Compound	Method	Remark	Work of interfacial separation [J/m2]
cubic SrF2(110)/tetragonal Sr3SiO5(110)	ML-r2SCAN+rVV10	this method failed a lab check	0.97
Pm-3m SrTl(100) on Pbcn MgNb2O6(110)	ML-r2SCAN+rVV10	this method failed a lab check	1.52
R-3 CaSnF6(01-12) on Fm-3m ScAs(100)	ML-r2SCAN+rVV10	this method failed a lab check	0.69
tetragonal Ba2Nb5O9(001)/tetragonal ZnGa2Se4(100)	ML-r2SCAN+rVV10	this method failed a lab check	0.87
F-43m InSb(110) on C2/c LuNbO4(22-1)	ML-r2SCAN+rVV10	this method failed a lab check	0.51
Fm-3m RbF(100) on P-4m2 HgCdTe2(100) [zincblende (110)]	ML-r2SCAN+rVV10	this method failed a lab check	0.21
trigonal TiSe2(0001)/cubic LiZn(111)	ML-r2SCAN+rVV10	this method failed a lab check	1.19
cubic Nb(100)/cubic MgIn2S4(100)	ML-r2SCAN+rVV10	this method failed a lab check	3.10